Predictions of a model fitted to DFT for known or invented materials:

ML-DFT (r2SCAN) predicts that Sc₂Fe₂Rh₄B (I4/mmm, No. 139) has a plasma frequency along the direction where it is highest of 3.3 eV.
ML-DFT (r2SCAN) predicts that LaRhSi (P21/c) has a plasma frequency along the direction where it is highest of 2.3 eV.
ML-DFT (r2SCAN) gives I₃Zn₄S₆ (P3̄m1, No. 164) a plasma frequency along the direction where it is highest of 2.7 eV.
ML-DFT (r2SCAN) predicts that CaLaY₂Co (P4/mmm, No. 123) has a plasma frequency along the direction where it is highest of 2.8 eV.